Surrogate-model predictions for possibly hypothetical materials:

compound, space group, system, method, remark, result
NH4HCO2, Pc, -, ML-r2SCAN+rVV10 shifted to the HSE06 gap, -, refractive index in the long-wavelength limit 1.532
ZnSeO4, Pnma, -, ML-r²SCAN, -, elastic stiffness C13 50 GPa
Na2BaPt2O6, C2/m, -, ML-r2SCAN shifted to the HSE06 gap, -, threshold energy for direct absorption of 1 per micrometer 3.42 eV
Ca2MnCrN4, Pmmn, -, ML-r²SCAN, -, density ρ 3.89 g/cm3
Cu(111) bonded to KBr(110), -, -, ML-r2SCAN+rVV10, -, interface spacing 2.71 angstrom
KMnTe4, Pnma, -, ML-r²SCAN, -, ΔE to next CB 0.00 eV
La4AuZn3, Pmmm, -, ML-r²SCAN, -, width of the energy range where the principal components of Re ε differ in sign 0.000 eV
BaSiTeO5F2, P21/c, N on O's site, ML-DD-RSH-CAM, further charges may be stable, (0/−1) CTL below the CBM 3.14 eV